| Formula | Theory | Remark | Electron injection barrier [eV] |
|---|---|---|---|
| hexagonal WC(10-10)/cubic Ca3SnO(110) interface | ML-r2SCAN+rVV10 with HSE06 band edges | this method failed a lab check | 0.6 |
| trigonal TiSe2(0001)/NaCl-type NaI(100) interface | ML-r2SCAN+rVV10 with HSE06 band edges | this method failed a lab check | 3.8 |
| tetragonal Ti5Te4(110)/tetragonal La2O2Te(101) interface | ML-r2SCAN+rVV10 with HSE06 band edges | this method failed a lab check | 1.7 |
| β-Ta2N(10-10)/cubic Cu3NbS4(100) interface | ML-r2SCAN+rVV10 with HSE06 band edges | this method failed a lab check | 0.8 |